crystal	functional	remark	result
interface of β-AlGaO$_{3}$ with β-Al$_{1.5}$Ga$_{0.5}$O$_{3}$ grown on β-Al$_{1.25}$In$_{0.25}$Ga$_{0.5}$O$_{3}$(001)	an ML model of a dielectric-dependent hybrid + spin-orbit coupling	this method failed a lab check	valence band lineup (β-AlGaO$_{3}$ measured from β-Al$_{1.5}$Ga$_{0.5}$O$_{3}$) 0.17 eV
interface of Sr$_{0.5}$Ca$_{0.5}$Zr$_{0.75}$Hf$_{0.25}$O$_{3}$ with LaAl$_{0.5}$Sc$_{0.5}$O$_{3}$ grown on Sr$_{0.5}$Pb$_{0.5}$SnO$_{3}$(001)	an ML model of a dielectric-dependent hybrid + spin-orbit coupling	this method failed a lab check	valence band lineup (Sr$_{0.5}$Ca$_{0.5}$Zr$_{0.75}$Hf$_{0.25}$O$_{3}$ measured from LaAl$_{0.5}$Sc$_{0.5}$O$_{3}$) -0.55 eV
interface of La$_{0.5}$Bi$_{0.5}$Al$_{0.75}$Sc$_{0.25}$O$_{3}$ with NaSbO$_{3}$ grown on BaHf$_{0.25}$Ti$_{0.75}$O$_{3}$(001)	an ML model of a dielectric-dependent hybrid + spin-orbit coupling	this method failed a lab check	valence band lineup (La$_{0.5}$Bi$_{0.5}$Al$_{0.75}$Sc$_{0.25}$O$_{3}$ measured from NaSbO$_{3}$) 0.76 eV
interface of β-Al$_{0.5}$In$_{0.25}$Ga$_{1.25}$O$_{3}$ with β-AlIn$_{0.5}$Ga$_{0.5}$O$_{3}$ grown on β-Ga$_{2}$O$_{3}$(010)	an ML model of a dielectric-dependent hybrid + spin-orbit coupling	this method failed a lab check	valence band lineup (β-Al$_{0.5}$In$_{0.25}$Ga$_{1.25}$O$_{3}$ measured from β-AlIn$_{0.5}$Ga$_{0.5}$O$_{3}$) 0.14 eV
interface of LaAl$_{0.5}$Sc$_{0.5}$O$_{3}$ with K$_{0.5}$Na$_{0.5}$TaO$_{3}$ grown on BaSnO$_{3}$(001)	an ML model of a dielectric-dependent hybrid + spin-orbit coupling	this method failed a lab check	valence band lineup (LaAl$_{0.5}$Sc$_{0.5}$O$_{3}$ measured from K$_{0.5}$Na$_{0.5}$TaO$_{3}$) -0.09 eV
interface of Ca$_{0.5}$Pb$_{0.5}$Zr$_{0.5}$Hf$_{0.5}$O$_{3}$ with SrSnO$_{3}$ grown on Ca$_{0.5}$Pb$_{0.5}$Zr$_{0.5}$Hf$_{0.5}$O$_{3}$(001)	an ML model of a dielectric-dependent hybrid + spin-orbit coupling	this method failed a lab check	valence band lineup (Ca$_{0.5}$Pb$_{0.5}$Zr$_{0.5}$Hf$_{0.5}$O$_{3}$ measured from SrSnO$_{3}$) 1.68 eV
interface of AgNb$_{0.5}$Sb$_{0.5}$O$_{3}$ with NaTaO$_{3}$ grown on AgNbO$_{3}$(001)	an ML model of a dielectric-dependent hybrid + spin-orbit coupling	this method failed a lab check	valence band lineup (AgNb$_{0.5}$Sb$_{0.5}$O$_{3}$ measured from NaTaO$_{3}$) 0.69 eV
interface of LaAlO$_{3}$ with CaHfO$_{3}$ grown on Na$_{0.5}$Ag$_{0.5}$TaO$_{3}$(001)	an ML model of a dielectric-dependent hybrid + spin-orbit coupling	this method failed a lab check	valence band lineup (LaAlO$_{3}$ measured from CaHfO$_{3}$) 0.44 eV
interface of LaScO$_{3}$ with Ba$_{0.5}$Ca$_{0.5}$TiO$_{3}$ grown on SrTiO$_{3}$(001)	an ML model of a dielectric-dependent hybrid + spin-orbit coupling	this method failed a lab check	valence band lineup (LaScO$_{3}$ measured from Ba$_{0.5}$Ca$_{0.5}$TiO$_{3}$) -0.11 eV
interface of NaNbO$_{3}$ with NaTa$_{0.5}$Sb$_{0.5}$O$_{3}$ grown on SrZr$_{0.5}$Sn$_{0.5}$O$_{3}$(001)	an ML model of a dielectric-dependent hybrid + spin-orbit coupling	this method failed a lab check	valence band lineup (NaNbO$_{3}$ measured from NaTa$_{0.5}$Sb$_{0.5}$O$_{3}$) 0.57 eV
β-Al0.25In0.25Ga1.5O3/β-Al1.5Ga0.5O3 on β-Al0.5In0.25Ga1.25O3(−201)	an ML model of a dielectric-dependent hybrid + spin-orbit coupling	this method failed a lab check	valence band lineup (β-Al$_{0.25}$In$_{0.25}$Ga$_{1.5}$O$_{3}$ measured from β-Al$_{1.5}$Ga$_{0.5}$O$_{3}$) 0.46 eV
interface of K$_{0.5}$Ag$_{0.5}$Ta$_{0.5}$Nb$_{0.5}$O$_{3}$ with AgTaO$_{3}$ grown on BiScO$_{3}$(001)	an ML model of a dielectric-dependent hybrid + spin-orbit coupling	this method failed a lab check	valence band lineup (K$_{0.5}$Ag$_{0.5}$Ta$_{0.5}$Nb$_{0.5}$O$_{3}$ measured from AgTaO$_{3}$) -0.25 eV